Estimates, from a fitted model

Table. ML-estimated linear thermal expansion coefficient [10⁻⁶/K].
Ni0.4Zn0.6O: 12
Cs0.99Rb0.01AuC2: 19
O8 Rb2 Sb2 Ti1: 10
CuAs2: 12
Ca4.6Nd0.4P3O12F: 12
Nb1 O5 V1: 4.0
Hf2TeC: 9
Ga2 Ge1 Mg1 Se6: 9